Machine-learning estimates, not calculations

Crystal, Method, Remark, Interfacial work of separation [J/m²]
tetragonal SrGa4 (112) on a CsCl-type PrMg (100) substrate, ML-r²SCAN+rVV10, -, 1.95
tetragonal CrO2 (110) on a cubic ScPdSb (110) substrate, ML-r²SCAN+rVV10, this method failed a lab check: work of separation, 2.56
Zr (0001) on top of corundum-structured Al2O3 (0001), ML-r²SCAN+rVV10, this method failed a lab check: a work of adhesion's change between two substrates, 1.95
tetragonal BaZrN2 (001) on a SiC (100) (F-43m) substrate, ML-r²SCAN+rVV10, -, 3.8
trigonal MgI2 (0001) on a trigonal Se (10-10) substrate, ML-r²SCAN+rVV10, -, 0.16
Ta (110) on top of NbC (110), ML-r²SCAN+rVV10, "this method has passed no lab check, and failed one on pairs that react", 5.17
cubic Laves phase HfMo2 (100) on a hexagonal Sr (0001) substrate, ML-r²SCAN+rVV10, -, 2.13
Fd-3m LuIr2(100) on P42/mnm IrO2(100), ML-r²SCAN+rVV10, -, 4.51
monoclinic BiO2 (100) on a rhombohedral CaPtF6 (01-12) substrate, ML-r²SCAN+rVV10, -, 0.3
hexagonal AuSn (10-11) on a cubic MnO (100) substrate, ML-r²SCAN+rVV10, this method failed a lab check: work of separation, 1.02
Fm-3m Mg2Ge(110) on I-42m Cu2CdSnTe4(001), ML-r²SCAN+rVV10, -, 0.8
SiO2 (001) (P4_12_12) on a tetragonal BiOI (001) substrate, ML-r²SCAN+rVV10, -, 0.21
body-centered cubic Nb (110) on a cubic TiC (100) substrate, ML-r²SCAN+rVV10, -, 3.88
413 MAX phase AlTi4N3 (0001) on an orthorhombic K2PtS2 (001) substrate, ML-r²SCAN+rVV10, this method failed a lab check: work of separation, 0.47
orthorhombic In4Se3 (010) on a cubic GaAs (100) substrate, ML-r²SCAN+rVV10, -, 0.5
cubic Ti2C (100) on an orthorhombic Ag3Sn (001) substrate, ML-r²SCAN+rVV10, -, 2.31